Formula  Theory  Remark  Electron barrier [eV]
NbS$_2$–single-layer PdS$_2$ interface  ML-r2SCAN+rVV10 with HSE06 band edges  this method failed a lab check  1.7
monolayer MoS2 on Ta(110)  ML-r2SCAN+rVV10 with HSE06 band edges  this method failed a lab check  0.9
Al (111)–single-layer WSSe (S side down) interface  ML-r2SCAN+rVV10 with HSE06 band edges  this method failed a lab check  0.4
Ag (111)–single-layer ZrNCl interface  ML-r2SCAN+rVV10 with HSE06 band edges  this method failed a lab check  0.1
TaN (100)–single-layer MoSSe (S side down) interface  ML-r2SCAN+rVV10 with HSE06 band edges  this method failed a lab check  0.4
monolayer SnSe2 on Bi(01-12)  ML-r2SCAN+rVV10 with HSE06 band edges  this method failed a lab check  0.1
TaS$_2$–single-layer HfSe$_2$ interface  ML-r2SCAN+rVV10 with HSE06 band edges  this method failed a lab check  1.1
Y (0001)–single-layer MoSSe (S side down) interface  ML-r2SCAN+rVV10 with HSE06 band edges  this method failed a lab check  0.6
monolayer PtS2 on Re(0001)  ML-r2SCAN+rVV10 with HSE06 band edges  this method failed a lab check  1.2
monolayer SnS2 on Ti(10-10)  ML-r2SCAN+rVV10 with HSE06 band edges  this method failed a lab check  0.7
Tl (0001)–single-layer Bi$_2$Te$_3$ interface  ML-r2SCAN+rVV10 with HSE06 band edges  this method failed a lab check  -0.8
NiTe$_2$–single-layer ZrNCl interface  ML-r2SCAN+rVV10 with HSE06 band edges  this method failed a lab check  0.2
NbC (100)–single-layer h-BN interface  ML-r2SCAN+rVV10 with HSE06 band edges  this method failed a lab check  2.1
PdBi$_2$–single-layer SnS interface  ML-r2SCAN+rVV10 with HSE06 band edges  this method failed a lab check  0.8
In (101)–single-layer InSe interface  ML-r2SCAN+rVV10 with HSE06 band edges  this method failed a lab check  0.1
AuAl$_2$ (111)–single-layer phosphorene interface  ML-r2SCAN+rVV10 with HSE06 band edges  this method failed a lab check  0.4